Estimates from a network trained on simulations for real and hypothetical materials (not calculations)

| Crystal | Symmetry | Theory | Reflectance (550 nm) [%] |
|---|---|---|---|
| Zr30In21MoC | R3m | ML-r2SCAN | 51.4 |
| CoGaIn2Sn7Zr10 | Imm2, no. 44 | ML-r2SCAN | 48.0 |